Machine-learning estimates, not calculations

With ML-estimated HSE06, we obtain for a complex of tellurium at a sulfur site and tungsten in place of one molybdenum atom in molybdenite (MoS2) (P63/mmc) a neutral complex dissociation energy of -0.04 eV.

Calculations on F replacing a C atom paired with a Ru_C substitution in 4H-SiC with ML-HSE06 (remark: shallow levels aren't counted) yield a thermodynamic charge transition level (+2/+1) from the valence band of 1.63 eV.

With ML-r2SCAN, we obtain for interstitial Ru atoms carrying total charge +3 in anatase TiO2 an energy barrier for diffusion (excluding formation) of 1.29 eV.

With ML-estimated HSE06, we obtain for an extra Co atom between lattice sites paired with substitutional Sb on the C site at nearest-neighbour distance in cubic diamond (C) a binding energy with pair and constituents neutral of 2.48 eV.

Calculations on one Mn atom in an interstitial position in the first coordination shell of Zn occupying one B site in c-BN with ML-estimated HSE06 yield a complex binding energy for total charge -1 of 0.68 eV.

Calculations on interstitial Ti, q = 0 in HfO2 (polar orthorhombic) with ML-estimated r2SCAN yield a long-range migration barrier of 2.27 eV.

With ML-HSE06, we obtain for a single Cl interstitial paired with C at a site normally held by O at nearest-neighbour distance in hafnon (HfSiO4) (remark: shallow levels aren't counted) a (-1/-3) level measured from the valence band maximum of 5.25 eV.

Calculations on substitutional I on the O sublattice next to a Si atom occupying a Ga site in β-Ga2O3 with ML-HSE06 yield a complex binding energy, I_O(+1) + Si_Ga(+1) → I_O–Si_Ga(+2) of -0.8 eV.

Calculations on a nearest-neighbor pair of interstitial oxygen and a B_Si substitution in α-quartz SiO2 with ML-HSE06 (remark: shallow levels aren't counted) yield a 0/-1 thermodynamic level (from VBM) of 3.25 eV.

With surrogate HSE06, we obtain for titanium on the tungsten site beside magnesium on the tungsten site in 2H-WS2 (P63/mmc) (remark: shallow levels aren't counted) a transition level above valence band (-1/-2) of 0.79 eV.

With surrogate HSE06, we obtain for the 1NN complex of Ga substituting for Ge with Cl at a site normally held by Ge in germanium a binding energy of the +1 complex of 1.2 eV.

With ML-predicted HSE06, we obtain for the nearest-neighbour configuration of Fe at a site normally held by Hf and the N_O substitutional defect in HfZrO4 (Pc) (an ordered alloy) (remark: shallow levels aren't counted) a position of the -1/-2 level above the VBM of 2.35 eV.

Calculations on interstitial N next to interstitial vanadium (V, which isn't a vacancy) in diamond cubic Si (Fd-3m) with estimated hybrid DFT (HSE06) yield an E_b for Nᵢ× + vanadiumᵢ• -> (Nᵢ–vanadiumᵢ)• (isolated defects minus complex) of 2.13 eV.

With ML-estimated HSE06, we obtain for the 1NN complex of the O interstitial with an interstitial O atom in cubic GaP a binding energy (positive if they attract) (Fermi level at mid-gap) of 0.47 eV.

With estimated HSE06, we obtain for Ag at an Al site next to Y in place of one Al atom in wurtzite AlN (remark: shallow levels aren't counted) a E(-1/-2) − E_VBM of 2.26 eV.

With ML-estimated HSE06, we obtain for substitutional W on the Zr site directly beside an extra Cr atom between lattice sites in monoclinic ZrO2 a binding energy (positive if they attract) (W_Zr(0) + Cr_i(0) → W_Zr–Cr_i(0)) of 0.68 eV.

With ML-predicted HSE06, we obtain for substitutional Y on the O site next to the Sr-on-Y substitution in cubic Y2O3 a stabilization energy of the pair in Sr_Y(-1) + Y_O(0) → Sr_Y–Y_O(-1) of 0.42 eV.

Calculations on the W_Al substitutional defect next to the Mg-on-Al substitution in rhombohedral LaAlO3 with surrogate HSE06 yield a binding energy at E_F = the valence band's top of -0.05 eV.

Calculations on the 1NN complex of Mg occupying one Zn site with the Sc-on-Zn substitution in crystalline InGaZnO4, with Ga and Zn ordered in rows with ML-predicted HSE06 yield a charge-neutral pair binding energy of 0.05 eV.

Calculations on an interstitial O atom next to the Li_i defect in SiGe, ordered as zinc blende (the real alloy is random) with surrogate HSE06 yield a binding energy with the Fermi level at the valence band's top of 0.35 eV.

Calculations on the nearest-neighbour pair of Cl at a site normally held by Sb and the Sb monovacancy in zinc-blende GaSb with ML-estimated HSE06 yield a binding energy (positive if they attract) (Cl_Sb(+2) + v_Sb(-1) → Cl_Sb–v_Sb(+1)) of 0.98 eV.

Calculations on a nearest-neighbor pair of a H atom at an interstitial site and a vacancy on the Si site in orthorhombic Si2N2O with ML-predicted HSE06 yield a binding energy of the neutral pair of 4.95 eV.

Calculations on As on the In sublattice immediately neighbouring the N_P substitutional defect in zinc-blende InP with surrogate HSE06 (remark: shallow levels aren't counted) yield an energy of the +1/0 transition below the conduction band bottom of 0.78 eV.

Calculations on the nearest-neighbour pair of a vacant N site and the V_Si defect in β-Si3N4 (P63/m) with ML-predicted HSE06 yield a neutral complex dissociation energy of 5.27 eV.

Calculations on one Mg atom in place of a host Al atom next to Na on the Al sublattice in theta-Al2O3 with ML-HSE06 yield a binding energy (positive if they attract) (Mg_Al(-1) + Na_Al(0) → Mg_Al–Na_Al(-1)) of 0.36 eV.

With ML-predicted HSE06, we obtain for an extra, interstitial carbon atom beside germanium replacing a gallium atom in hexagonal GaN a reaction energy gain for Ge_Ga(+1) + C_i(-1) → Ge_Ga–C_i(0) of 0.79 eV.

Calculations on As on O's site next to In on O's site in bixbyite In2O3 with surrogate HSE06 yield a complex binding energy, As_O(+1) + In_O(+3) → As_O–In_O(+4) of 1.51 eV.